glassy C29H6N36Ta29 (ρ = 2.328 g/cm³) was studied in ML-r²SCAN+rVV10 (remark: a learned potential made the glass), where its average bond length d_avg equals 1.829 Å.
glassy S5Se61Si17Te17 was studied in ML-r²SCAN+rVV10 (remark: a learned potential made the glass), where its average bond length d_avg equals 2.378 Å.